Crystal, Space group, Functional, Result
SrAl13Au22, #44, "ML-r2SCAN, from the Fermi surface", mean plasma frequency 4.1 eV
Ti4VMn, #12, ML-r²SCAN, plasma frequency 2.6 eV
Dy4RhIn, F-43m, ML-r²SCAN, plasma frequency 1.3 eV
Cr6Ga8Si, #148, ML-r²SCAN, plasma frequency 1.9 eV
Y2Ir3Si5, #72, "ML-r2SCAN, from the Fermi surface", mean plasma frequency 2.5 eV
BaIrGdF, #129, ML-r²SCAN, plasma frequency 2.7 eV
Ca2AgZn7, #115, ML-r²SCAN, plasma frequency 6.4 eV
La4BiAsSe2, P-1, ML-r2SCAN+rVV10, plasma frequency 3.3 eV
Ti2CrMn, #123, ML-r²SCAN, plasma frequency 4.5 eV
Ca2NiIr4Ge3, P212121, ML-r²SCAN, plasma frequency 2.2 eV
Zn2InNb, #166, ML-r²SCAN, plasma frequency 4.0 eV
Y5Pt2Al2, #64, ML-r²SCAN, plasma frequency 2.2 eV
Mg10AlTl12GaBi3, Immm, ML-r²SCAN, plasma frequency 4.9 eV
Sc2TiAl9, #123, ML-r²SCAN, plasma frequency 4.9 eV
Ba2CuRh7P3, #186, ML-r²SCAN, plasma frequency 2.7 eV
La5Al4Ga2Ru2, #140, ML-r²SCAN, plasma frequency 2.1 eV
Y2Lu3Sc2Ru3, P4/mmm, ML-r²SCAN, plasma frequency 3.1 eV
TaV5W6, #71, ML-r²SCAN, plasma frequency 7.0 eV
YCaAu2, #225, "ML-r2SCAN, from the Fermi surface", mean plasma frequency 6.1 eV
UMn2Fe7Ge9, #63, ML-r²SCAN, plasma frequency 2.0 eV
Hf3ZrSc2Au4, #164, ML-r²SCAN, plasma frequency 2.7 eV
Au4In2Si, #11, ML-r²SCAN, plasma frequency 5.1 eV
Hf2NbAsIrRu2, #127, ML-r²SCAN, plasma frequency 3.5 eV
CsCaZnGa2, #119, ML-r²SCAN, plasma frequency 3.3 eV